Estimates for ideal, clean interfaces

With surrogate r2SCAN+rVV10, we obtain for CaAgP(10-10) covered by hexagonal CdSe(10-10) a work of separation of 1.49 J/m².
Calculations on R-3c Al6Ge5(10-11) on Cmc21 Ge2ON2(100) with surrogate r2SCAN+rVV10 yield a work of separation of 3.03 J/m².
Calculations on ZnSe(110) covered by Ti(0001) with surrogate r2SCAN+rVV10 (remark: this method failed a lab check: work of separation) yield a work of separation of 2.32 J/m².
With surrogate r2SCAN+rVV10, we obtain for tetragonal PbTiO3(210) covered by NbRh3(100) (remark: this method failed a lab check: work of separation) a work of separation of 2.47 J/m².
Calculations on I41/amd ZrSiO4(100) on R-3m RbDyO2(0001) with surrogate r2SCAN+rVV10 yield a work of separation of 0.43 J/m².
With surrogate r2SCAN+rVV10, we obtain for GdScO3(100) covered by PtSn(10-10) (remark: this method failed a lab check: work of separation) a work of separation of 1.18 J/m².
Calculations on cubic GaN(111)A covered by LaCrO3(110) with surrogate r2SCAN+rVV10 yield a work of separation of 2.6 J/m².
With surrogate r2SCAN+rVV10, we obtain for YGe3(010) covered by Al(110) a work of separation of 2.22 J/m².
With surrogate r2SCAN+rVV10, we obtain for Pm-3m TbMg(100) on P4/mmm MnPt(110) a work of separation of 3.4 J/m².
With surrogate r2SCAN+rVV10, we obtain for Co2FeAl(110) covered by Fe3Al2Si4(010) a work of separation of 3.43 J/m².
Calculations on Ba5Ta4O15(0001) covered by Ni(110) with surrogate r2SCAN+rVV10 (remark: this method failed a lab check: work of separation) yield a work of separation of 0.86 J/m².
Calculations on the La(001)/TiSi2(001) (C54 structure) interface with surrogate r2SCAN+rVV10 (remark: this method has passed no lab check, and failed one on pairs that react) yield a work of separation of 2.33 J/m².